Estimates for ideal, clean interfaces

ML-r2SCAN+rVV10 predicts that Ta3N5(001) on an OsP2(010) substrate has an ideal work of separation (W_sep) of 1.87 J m-2.